# Output of a DFT surrogate for materials that may not exist

We ran ML-DFT (r2SCAN) on AgCdGaS3 (Cm) and found that its electronic dielectric permittivity ε_el (r2SCAN meta-GGA) is 6.1. When amorphous 47ZrO2–46SiO2–7HfO2 (mol%) is calculated with ML-r2SCAN+rVV10 (remark: a learned potential made the glass), the density is 4.2 g/cm3. We ran ML-r2SCAN on a learned potential's paths on F migration by the vacancy mechanism in Pb2Mn2OSe2F2 (I4/mmm) (charge: -1, path: the easiest) and found that its barrier height for migration is 0.4 eV. When orthorhombic Ir7LaMg3N (Pmma, no. 51) is calculated with ML-DFT (r2SCAN), the predicted band gap E_g is 0.0 eV. We ran ML-r2SCAN+rVV10 on Cmc21 K2S3(110) on P-3m1 MgCl2(0001) (remark: this method failed a lab check) and found that its interface separation energy is 0.2 J/m². We ran ML-DFT (r2SCAN) on monoclinic S6Sc2SrTi (P21/c, no. 14) (remark: without LO-TO splitting) and found that its highest Γ-point phonon frequency is 371 1/cm. We ran ML-r2SCAN+rVV10 on amorphous Ge11Se43Ga46 (remark: a learned potential made the glass) and found that its E is 52 GPa. When LiAlV4O8 (I-4) (temperature: 300) is calculated with ML-DFT (r2SCAN), the direction-averaged phonon thermal conductivity of the isotopically pure crystal at 300 K from the Boltzmann transport equation with r2SCAN is 25 W m⁻¹ K⁻¹. When monoclinic Mo2O21Se4Sr6 (Cm, no. 8) is calculated with ML-DFT (r2SCAN), the hole effective mass is 12 mₑ. We ran ML-r2SCAN+rVV10 on a learned potential's paths on vacancy-mediated Pb self-diffusion in orthorhombic Na2O6PbTe (Pnn2, no. 34) (ion charge: 3, path: the easiest) and found that its barrier height for migration is 1.9 eV. We ran ML-r2SCAN+rVV10 on a W(110) coating on matlockite-type BiOCl(001) (remark: this method failed a lab check) and found that its work of interfacial separation per unit area is 0.7 J/m². When Y7HfCo8Ge8C4 (P1) is calculated with ML-DFT (r2SCAN), the K_0 is 123 GPa. When orthorhombic B4Co5Mg2(010) surface (Pbam, no. 55) is calculated with ML-DFT (r2SCAN), the surface formation energy is 2.2 J/m². We ran ML-hybrid DFT (HSE06) on triclinic GaHf2MnNb5O24Sc3 (P-1, no. 2) and found that its predicted band gap E_g is 3.0 eV. When triclinic C12H12Bi2N2O16 (P-1, no. 2) is calculated with ML-r2SCAN+rVV10, the K_0 is 28 GPa. When Sr7HgSn8F48 (Fm-3m) is calculated with ML-r2SCAN0, the predicted band gap E_g is 7.4 eV.